Surrogate-model predictions

LiBr(100) deposited on B6O(10-11) by surrogate r²SCAN+rVV10 → work of separation per unit area 0.93 J m-2
TiIr3(110) deposited on Ir3Si(101) by surrogate r²SCAN+rVV10 → work of separation per unit area 4.93 J m-2
BeTe(100) deposited on LiF(100) by surrogate r²SCAN+rVV10 → work of separation per unit area 0.71 J m-2
Au(001) on NiSi2(110) (fluorite structure) by surrogate r²SCAN+rVV10 (remark: this method has passed no lab check, and failed one on pairs that react) → interface separation energy 2.46 J m-2